{"formula": "rhombohedral NaSn₂(SbO₄)₃", "sg": "R-3c", "xc": "ML-r²SCAN", "hole effective mass [m_e]": 3.2}
{"formula": "a-As₄₅Si₄Se₄₂S₉", "xc": "ML-r2SCAN+D3", "remark": "a learned potential made the glass", "predicted band gap excluding tail states [eV]": 1.7}